According to ML-DFT-r2SCAN, the Al–In exchange defect in In7AlO12 (C2/c) (charge: 0) has a formation energy of a close antisite pair of 0.3 eV.
At the ML-DFT-r2SCAN level, the Cu–Mg exchange defect in MgCu12 (I4/mmm) (charge: 0) shows a formation energy of a close antisite pair of 1.0 eV.